Surrogate-model predictions

surrogate r2SCAN+rVV10 predicts that the CaTi2O4(010)/tetragonal GeO2(110) interface (remark: this method failed a lab check: work of separation) has a work of separation of 1.89 J/m².
surrogate r2SCAN+rVV10 gives the ε-GaSe(0001)/YOF(0001) interface a work of separation of 0.35 J/m².
surrogate r2SCAN+rVV10 predicts that the AuSn(10-10)/WC(10-10) interface has a work of separation of 1.67 J/m².
surrogate r2SCAN+rVV10 predicts that R-3m LiPb(11-20) on Cmcm TiSi2(010) has a work of separation of 1.65 J/m².
surrogate r2SCAN+rVV10 gives the β-W(111)/Ta2GaC(0001) interface a work of separation of 5.56 J/m².
surrogate r2SCAN+rVV10 predicts that the SrPd2(111)/Sb2Te(0001) interface has a work of separation of 1.32 J/m².
surrogate r2SCAN+rVV10 predicts that Im-3m Nb(111) on R-3m PtCoO2(0001) has a work of separation of 6.05 J/m².
surrogate r2SCAN+rVV10 predicts that the ZrRh3(111)/LaRh2(111) interface has a work of separation of 3.69 J/m².
surrogate r2SCAN+rVV10 gives the Al(111)–YPO4(100) interface (remark: this method failed a lab check: a work of adhesion's change between two substrates) a work of separation of 0.6 J/m².
surrogate r2SCAN+rVV10 predicts that the CuAl2(211)/TmAu(100) interface has a work of separation of 2.81 J/m².
surrogate r2SCAN+rVV10 gives the La2O2Te(103)/RbLuSe2(10-14) interface a work of separation of 1.04 J/m².
surrogate r2SCAN+rVV10 predicts that In(101) on MgF2(100) (rutile structure) (remark: this method failed a lab check: a work of adhesion's change between two substrates) has a work of separation of 0.26 J/m².
surrogate r2SCAN+rVV10 gives the HfH2(101)/K2PtCl4(201) interface (remark: this method failed a lab check: work of separation) a work of separation of 0.4 J/m².
surrogate r2SCAN+rVV10 gives Fm-3m Ir(111) on Ibam Ba2ZnSb2(010) (remark: this method failed a lab check: work of separation) a work of separation of 2.04 J/m².
surrogate r2SCAN+rVV10 predicts that Pm-3m SmRh(110) on R-3m MoB2(10-11) has a work of separation of 3.62 J/m².
surrogate r2SCAN+rVV10 gives the Ge(110)/MgSe(100) interface a work of separation of 0.58 J/m².
surrogate r2SCAN+rVV10 gives Pm-3m VRh3(100) on Pm-3m TmIn3(110) a work of separation of 3.43 J/m².
surrogate r2SCAN+rVV10 gives the BeTe(110)/Cu2ZnGeSe4(101) interface a work of separation of 0.52 J/m².
surrogate r2SCAN+rVV10 predicts that Fddd TiSi2(010) on Fm-3m Ni(100) has a work of separation of 4.31 J/m².
surrogate r2SCAN+rVV10 predicts that the CaCd2Sb2(10-11)/Bi2O2Te(112) interface has a work of separation of 0.71 J/m².
surrogate r2SCAN+rVV10 predicts that the FePt(100)/TaN(11-20) [P-62m] interface has a work of separation of 2.93 J/m².
surrogate r2SCAN+rVV10 predicts that the ZrTe(10-10)/MgTe(11-20) interface (remark: this method failed a lab check: work of separation) has a work of separation of 0.24 J/m².
surrogate r2SCAN+rVV10 predicts that the LaGa2(10-12)/TiSi2(001) [Fddd] interface has a work of separation of 2.07 J/m².
surrogate r2SCAN+rVV10 gives C2/m NbSb2(20-1) on R-3m Sr3V2O8(01-12) (remark: this method failed a lab check: work of separation) a work of separation of 0.64 J/m².
surrogate r2SCAN+rVV10 predicts that the WC(11-20)/MgI2(0001) interface (remark: this method failed a lab check: work of separation) has a work of separation of 0.39 J/m².
surrogate r2SCAN+rVV10 predicts that the CoF2(100)/BeSiN2(010) interface has a work of separation of 1.75 J/m².
surrogate r2SCAN+rVV10 predicts that the NbAu2(10-10)/Po(100) interface has a work of separation of 2.38 J/m².
surrogate r2SCAN+rVV10 predicts that the Rh(110)/Ba2SnO4(001) interface (remark: this method failed a lab check: work of separation) has a work of separation of 1.02 J/m².
surrogate r2SCAN+rVV10 gives the Ta2B(211)/ThGe(100) interface a work of separation of 3.15 J/m².
surrogate r2SCAN+rVV10 predicts that Pm-3m ScRh3(100) on P-43m Cu3TaS4(100) (remark: this method failed a lab check: work of separation) has a work of separation of 1.89 J/m².
surrogate r2SCAN+rVV10 predicts that the In(101)–V-terminated V3Si(111) interface (remark: this method has passed no lab check, and failed one on pairs that react) has a work of separation of 2.89 J/m².
surrogate r2SCAN+rVV10 gives the PtGe2(010)/VB2(10-12) interface a work of separation of 3.48 J/m².